# A fitted model's guesses for real and hypothetical materials

* RbCs2BrF2 (space group P2_1/m): ML-r2SCAN+rVV10 hole DOS mass mdh 9.4 m_e
* MnAlMgF6 (space group P-31c): ML-r2SCAN+U hole DOS mass mdh 19.9 m_e
* PuGeTe3 (space group Pnma): ML-r2SCAN+rVV10 hole DOS mass mdh 1.87 m_e
* ordered Rb1.5Cs0.5AuBi (space group Pm): ML-r2SCAN+rVV10 hole DOS mass mdh 2.68 m_e
* YSi2N3 (space group P2_1/c): ML-DFT-r2SCAN hole DOS mass mdh 2.17 m_e
* Sc(NH3)Cl3 (space group P-1): ML-r2SCAN+rVV10 hole DOS mass mdh 4.4 m_e
* Lu6Sc4Si6Ag4O29 (space group C2/m): ML-DFT-r2SCAN hole DOS mass mdh 7.5 m_e
* BeHPO4·H2O (space group P1): ML-DFT-r2SCAN hole DOS mass mdh 10.2 m_e
* KWF5 (space group C2/c): ML-DFT-r2SCAN hole DOS mass mdh 16.8 m_e
* VPTe4 (space group P-1): ML-r2SCAN+rVV10 hole DOS mass mdh 2.57 m_e
* Ag3TeSe3I (space group Fddd): ML-r2SCAN+rVV10 hole DOS mass mdh 1.73 m_e
* CaEu(OH)2Br2 (space group P3m1): ML-DFT-r2SCAN hole DOS mass mdh 24.8 m_e
* CuTi(BO3)2 (space group R-3): ML-r2SCAN+U hole DOS mass mdh 5.6 m_e
* Mn9H13ClNO2P (space group P-1): ML-r2SCAN+rVV10 hole DOS mass mdh 7.3 m_e
* ScO(OH) (space group Pnma): ML-r2SCAN+U hole DOS mass mdh 3.79 m_e
* Na2ThRe2N6 (space group C2/m): ML-DFT-r2SCAN hole DOS mass mdh 4.1 m_e
* ordered K0.5RbNa0.5WS4 (space group P2_1/c): ML-r2SCAN+rVV10 hole DOS mass mdh 4.0 m_e
* CsLiHgS2 (space group Cmme): ML-r2SCAN+rVV10 hole DOS mass mdh 2.42 m_e
* Ca5Ge2N6 (space group C2/c): ML-DFT-r2SCAN hole DOS mass mdh 2.73 m_e
* KRhF4 (space group P-1): ML-r2SCAN+U hole DOS mass mdh 16.4 m_e
* C16H15CdBrN2O2Se (space group P-1): ML-r2SCAN+rVV10 hole DOS mass mdh 6.9 m_e
* C10H10BrFN2OS (space group P-1): ML-r2SCAN+rVV10 hole DOS mass mdh 8.7 m_e
* SnAgTaTe4 (space group P2_1/m): ML-r2SCAN+rVV10 hole DOS mass mdh 1.24 m_e
* Sr3TeO6 (space group R3): ML-DFT-r2SCAN hole DOS mass mdh 10.6 m_e